ML-RPBE gives the orthorhombic YRuGa2 (010) surface (Cmcm) an adsorption energy of O by RPBE of -1.40 eV. ML-RPBE predicts that the hexagonal Cu10As3 (10-10) surface (P6_3/m) has an adsorption energy of CO by RPBE of -0.70 eV. ML-RPBE predicts that the (0001) surface of Zr3B2N2 (P-3m1) has an adsorption energy of OH by RPBE of -1.69 eV. ML-r2SCAN meta-GGA gives the monoclinic PdHfTi2S6 (11-2) surface (Cm) an adsorption energy of F by r2SCAN of -0.79 eV. an ML model of the study of adsorption in HSE06 (starting from r2SCAN's structures) predicts that the (105) surface of Co4Be2GeSi (P4/mmm) has an adsorption energy of OH by HSE06 of -0.80 eV. ML-RPBE gives the cubic RhIrZnSi (331) surface (F-43m) an adsorption energy of CH3 by RPBE of 0.81 eV. an ML model of the study of adsorption in HSE06 (starting from r2SCAN's structures) gives the triclinic Fe6Pt2B8Br3 (001) surface (P-1) an adsorption energy of H by HSE06 of -0.32 eV. an ML model of the study of adsorption in HSE06+D4 (starting from r2SCAN's structures) predicts that the tetragonal Ru2Be2Zn (001) surface (I4/mmm) has an adsorption energy of H by HSE06+D4 of -0.58 eV. an ML model of the study of adsorption in HSE06 (starting from r2SCAN+rVV10's structures) gives the monoclinic BaIn11Ga (100) surface (C2/m) an adsorption energy of CO by HSE06 of -0.17 eV. ML-RPBE gives the tetragonal NaGd4S5 (101) surface (I4/m) an adsorption energy of C by RPBE of 3.63 eV. ML-RPBE predicts that the orthorhombic VNi12Si3 (110) surface (Aem2) has an adsorption energy of H by RPBE of -0.67 eV. ML-RPBE gives the tetragonal LaAu9In4 (114) surface (I4/mmm) an adsorption energy of O by RPBE of 0.25 eV. ML-r2SCAN meta-GGA predicts that the tetragonal Zn6In2Co3Ni (130) surface (I4/m) has an adsorption energy of O by r2SCAN of -0.21 eV. ML-RPBE gives the (111) surface of YMgNi4 (F-43m) an adsorption energy of OH by RPBE of -1.37 eV. an ML model of the study of adsorption in HSE06+D4 (starting from r2SCAN's structures) gives the orthorhombic MnPd5In2 (015) surface (Fmmm) an adsorption energy of COOH by HSE06+D4 of -1.14 eV. ML-RPBE gives the monoclinic SrZrO3 (110) surface (C2/c) an adsorption energy of S by RPBE of 0.22 eV. ML-RPBE gives the (10-10) surface of PuFe5 (P6/mmm) an adsorption energy of O by RPBE of -1.72 eV. ML-RPBE gives the hexagonal TiWN2 (10-13) surface (P6_3/mmc) an adsorption energy of H by RPBE of -0.75 eV. an ML model of the study of adsorption in HSE06+D4 (starting from r2SCAN+rVV10's structures) predicts that the trigonal Bi3SeCl7 (11-20) surface (P3m1) has an adsorption energy of O by HSE06+D4 of 2.20 eV. an ML model of the study of adsorption in HSE06 (starting from r2SCAN+rVV10's structures) predicts that the (0001) surface of Pd3IrZn2 (P3m1) has an adsorption energy of H by HSE06 of -0.48 eV. ML-r2SCAN meta-GGA predicts that the hexagonal LaNb12Ni9 (10-13) surface (P6/mmm) has an adsorption energy of F by r2SCAN of -2.59 eV. ML-RPBE predicts that the (100) surface of Y2FeSi2 (C2/m) has an adsorption energy of H by RPBE of -0.59 eV. ML-r2SCAN meta-GGA predicts that the monoclinic Sc2NiSi (012) surface (P2_1/m) has an adsorption energy of OH by r2SCAN of -2.33 eV. an ML model of the study of adsorption in HSE06 (starting from r2SCAN's structures) predicts that the orthorhombic PrCo2Cu (001) surface (Pmma) has an adsorption energy of CO by HSE06 of -1.33 eV.